{"formula": "Ag2GeTe3", "sg": "Cc, monoclinic", "case": "(1 3 -1) slab", "xc": "ML-r2SCAN+rVV10", "surface energy σ [J m⁻²]": 0.40}
{"formula": "Na2VO2F3", "sg": "Pnma", "case": "(101) surface", "xc": "ML-r2SCAN meta-GGA", "surface energy σ [J m⁻²]": 0.35}
{"formula": "Cd2SeTe", "sg": "R3m", "case": "(10-17) surface", "xc": "ML-r2SCAN+rVV10", "surface energy σ [J m⁻²]": 0.45}
{"formula": "Au12Pd6Cu13Mn5", "sg": "C2/m, monoclinic", "case": "(3 1 -1) slab", "xc": "ML-r2SCAN meta-GGA", "surface energy σ [J m⁻²]": 1.36}